Machine-learning estimates, not calculations

2H-WSe₂ (No. 194), La_W–S_Se center by surrogate HSE06 => binding energy (positive if they attract) (La_W(-1) + S_Se(0) → La_W–S_Se(-1)) 0.3 eV
cubic CaF₂, Se_F–Cᵢ center by surrogate HSE06 => binding energy (positive if they attract) (between neutral defects) 2.25 eV
beta-Si3N4 (P63/m), Hf on Si's site next to Zr on Si's site by ML-predicted HSE06 => binding energy (positive if they attract) (Hf_Si(0) + Zr_Si(0) + h⁺ → Hf_Si–Zr_Si(+1)) 0.06 eV
cuprite (Cu₂O), Zr_Cu–V_Cu center by ML-HSE06 => binding energy (positive if they attract) (between neutral defects) 2.34 eV
wurtzite GaN, B_Ga–Si_N center by surrogate HSE06 => binding energy (positive if they attract) (Fermi level at mid-gap) 1.1 eV
hexagonal La₂O₃, Mg_La–Liᵢ center by surrogate HSE06 => binding energy (positive if they attract) (Mg_La(-1) + Li_i(-1) → Mg_La–Li_i(-2)) 0.28 eV
Si2N2O (Cmc21), Na on Si's site next to Sn on Si's site by surrogate HSE06 => binding energy (positive if they attract) (Na_Si(+1) + Sn_Si(0) → Na_Si–Sn_Si(+1)) 0.59 eV
h-BN (P63/mmc), Si on B's site next to interstitial Co by estimated HSE06 => binding energy (positive if they attract) (Fermi level at mid-gap) 0.13 eV
monoclinic HfO₂ (No. 14), Br_O–Fᵢ center by ML-HSE06 => binding energy (positive if they attract) (between neutral defects) 4.8 eV
C (No. 227), V_C–Liᵢ center by ML-HSE06 => binding energy (positive if they attract) (between neutral defects) 7.14 eV
InGaZnO₄ (No. 10), Lu_In–W_In center, chemically ordered alloy by ML-HSE06 => binding energy (positive if they attract) (Fermi level at mid-gap) 0.18 eV
rutile (TiO₂), As_Ti–Kᵢ center by ML-predicted HSE06 => binding energy (positive if they attract) (As_Ti(+1) + K_i(+1) → As_Ti–K_i(+2)) 0.11 eV